Predictions of a model fitted to DFT for known or invented materials (not calculations)

Calculations on an Y2Au/4H-SiC(0001) stack with ML-r2SCAN with HSE06 band edges (remark: this method failed a lab check) yield a ΦBn of 1.21 eV.
With ML-r2SCAN with HSE06 band edges, we obtain for a Nb3In/c-BN(001) stack (remark: this method failed a lab check) a ΦBn of 3.42 eV.
With ML-r2SCAN with HSE06 band edges, we obtain for a Pt7Cu/GaP(110) stack (remark: this method failed a lab check) a ΦBn of 1.28 eV.
With ML-r2SCAN with HSE06 band edges, we obtain for a ZrOs/F-terminated diamond(001) stack (remark: this method failed a lab check) a ΦBn of 0.57 eV.
Calculations on a ZrRh3/GaSb(110) stack with ML-r2SCAN with HSE06 band edges (remark: this method failed a lab check) yield a ΦBn of 0.40 eV.
With ML-r2SCAN with HSE06 band edges, we obtain for a RhSi/CdS(0001) stack (remark: this method failed a lab check) a ΦBn of 0.33 eV.
Calculations on a V2B3/diamond(001) stack with ML-r2SCAN with HSE06 band edges (remark: this method failed a lab check) yield a ΦBn of 4.22 eV.
With ML-r2SCAN with HSE06 band edges, we obtain for a V3Pd/Ga2AsP(001) stack (remark: this method failed a lab check) a ΦBn of 1.05 eV.